# Surrogate-model predictions for known or invented materials

Ag₄SiP₈ (I4₁/a) was studied in ML-r2SCAN, quasi-harmonic to first order, where its average linear CTE at 300 K (r2SCAN) equals 11.0 ×10⁻⁶ K⁻¹. Within ML-r2SCAN, quasi-harmonic to first order, CaGdCoGe4Pt (Cmmm) is found to have an average linear CTE at 300 K (r2SCAN) of 11.4 ×10⁻⁶ K⁻¹. Within ML-r2SCAN, strontium scandate (SrSc₂O₄) (C2/c) is found to have an average linear thermal expansion coefficient at 300 K of 9.1 ×10⁻⁶ K⁻¹. Within ML-r2SCAN, SrSnSi₃O₉ (P6̄c2) is found to have an average linear thermal expansion coefficient at 300 K of 2.4 ×10⁻⁶ K⁻¹. Within ML-r2SCAN+rVV10, ordered AlAs₀.₇₅P₀.₂₅ (P4̄3m) is found to have an average linear thermal expansion coefficient at 300 K of 3.9 ×10⁻⁶ K⁻¹. Within ML-r2SCAN, K₂Na₂TeH₂O₅ (P1̄) is found to have an average linear thermal expansion coefficient at 300 K of 27.2 ×10⁻⁶ K⁻¹. magnesium orthostannate (Mg₂SnO₄) (Pnma) was studied in ML-r2SCAN+rVV10, quasi-harmonic to first order, where its average linear CTE at 300 K (r2SCAN) equals 11.0 ×10⁻⁶ K⁻¹. Within ML-r2SCAN, Cs₂Cr₂Si₆Ge₂O₂₃ (C2/c) is found to have an average linear thermal expansion coefficient at 300 K of 7.1 ×10⁻⁶ K⁻¹. Within ML-r2SCAN, quasi-harmonic to first order, NaFeTi₂O₆ (R3) is found to have an average linear CTE at 300 K (r2SCAN) of 9.2 ×10⁻⁶ K⁻¹. TaZn₇Ge (Pbcn) was studied in ML-r2SCAN, quasi-harmonic to first order, where its average linear CTE at 300 K (r2SCAN) equals 16.8 ×10⁻⁶ K⁻¹. Within ML-r2SCAN, Pd5Hg (Cm) is found to have an average linear thermal expansion coefficient at 300 K of 13.7 ×10⁻⁶ K⁻¹. Co2AlC (P63/mmc) was studied in ML-r2SCAN, quasi-harmonic to first order, where its average linear CTE at 300 K (r2SCAN) equals 8.7 ×10⁻⁶ K⁻¹. ReMo3S8 (P43212) was studied in ML-r2SCAN+rVV10, where its average linear thermal expansion coefficient at 300 K equals 7.0 ×10⁻⁶ K⁻¹. Within ML-r2SCAN, quasi-harmonic to first order, Ti₂GaC (P6₃/mmc) is found to have an average linear CTE at 300 K (r2SCAN) of 7.3 ×10⁻⁶ K⁻¹. ZrFe (P4/mmm) was studied in ML-r2SCAN, quasi-harmonic to first order, where its average linear CTE at 300 K (r2SCAN) equals 9.1 ×10⁻⁶ K⁻¹. Ac₃ZrCr₉C₄N₁₂ (P4̄m2) was studied in ML-r2SCAN, where its average linear thermal expansion coefficient at 300 K equals 5.8 ×10⁻⁶ K⁻¹. ScTi₂N (Cmmm) was studied in ML-r2SCAN, where its average linear thermal expansion coefficient at 300 K equals 6.9 ×10⁻⁶ K⁻¹. Within ML-r2SCAN, quasi-harmonic to first order, yttrium tantalate (YTaO₄) (I222) is found to have an average linear CTE at 300 K (r2SCAN) of 8.8 ×10⁻⁶ K⁻¹. YAg2Si2 (I4/mmm) was studied in ML-r2SCAN, where its average linear thermal expansion coefficient at 300 K equals 13.8 ×10⁻⁶ K⁻¹. ThSc8P2Rh4N9 (P-42m) was studied in ML-r2SCAN, where its average linear thermal expansion coefficient at 300 K equals 8.1 ×10⁻⁶ K⁻¹. MgGaO(InO₃) (Pnma) was studied in ML-r2SCAN, quasi-harmonic to first order, where its average linear CTE at 300 K (r2SCAN) equals 8.3 ×10⁻⁶ K⁻¹. Within ML-r2SCAN, quasi-harmonic to first order, C₂₁H₃₆O₈ (P1) is found to have an average linear CTE at 300 K (r2SCAN) of 25.3 ×10⁻⁶ K⁻¹. Within ML-r2SCAN, quasi-harmonic to first order, gold(I) nitride (Au₃N) (Amm2) is found to have an average linear CTE at 300 K (r2SCAN) of 11.1 ×10⁻⁶ K⁻¹. Within ML-r2SCAN, quasi-harmonic to first order, ordered Hf₁.₅Zr₀.₅NAl (Pmmm) is found to have an average linear CTE at 300 K (r2SCAN) of 7.1 ×10⁻⁶ K⁻¹.